According to ML-HSE06, RbTiSi2I6 in P-1 has an ε∞ of 4.35.
At the ML-r2SCAN level, SrMg3SnN4 in Cm shows an ε∞ of 5.68.
According to ML-r2SCAN, BaSb2O3 in Pcca has a r2SCAN high-frequency relative permittivity of 4.78.
At the ML-HSE06 level, BaSnF6 in R-3 shows an ε∞ of 2.26.
According to ML-HSE06, La3Mg2TaAl6O18 in P21/c has an ε∞ of 3.15.
According to ML-r2SCAN, CdInRhO4 in Imma has an ε∞ of 5.56.
At the ML-HSE06 level, Ho2CuGe4O12 in P-1 shows an ε∞ of 3.18.
According to ML-HSE06, LiGdPoTe in Cmc21 has an ε∞ of 7.51.
At the ML-HSE06 level, In3AsS6 in R-3 shows an ε∞ of 8.0.
According to ML-r2SCAN, CaNbF6 in C2 has an ε∞ of 2.11.
According to ML-r2SCAN and r2SCAN+rVV10, Rb2AgNbTe4 in Fddd has an ε∞ of 5.90.
At the ML-r2SCAN and HSE06 level, Cd2IO5 in C2/c shows an ε∞ of 4.37.
According to ML-HSE06, Na2Pd(BrO2)2Cl2 in Pbam has an ε∞ of 3.16.
At the ML-r2SCAN level, Y3Al5O12 in R-3 shows an ε∞ of 3.55.
According to ML-r2SCAN, Tb(SO3)Br in Pnma has an ε∞ of 3.11.
According to ML-r2SCAN, Ca10(PO4)6S in P-3 has an ε∞ of 2.94.
According to ML-HSE06, Hg3In2Se5S in C2/c has an ε∞ of 7.62.
According to ML-HSE06, Ca2MgHfS5 in Cmc21 has an ε∞ of 5.46.
According to ML-r2SCAN, Hg10Ge3C2S20 in P2 has a r2SCAN high-frequency relative permittivity of 6.86.
According to ML-HSE06, YNbO2(MnO3)2 in Cmce has an ε∞ of 5.46.
According to ML-r2SCAN, Nb2O5 in C2 has a r2SCAN high-frequency relative permittivity of 5.83.
According to ML-HSE06, SrZn2O3 in Immm has an ε∞ of 3.90.
At the ML-HSE06 level, Gd2W3O12 in P-421m shows an ε∞ of 2.91.
At the ML-r2SCAN level, Ni2BiSbO6 in R-3 shows a r2SCAN high-frequency relative permittivity of 5.24.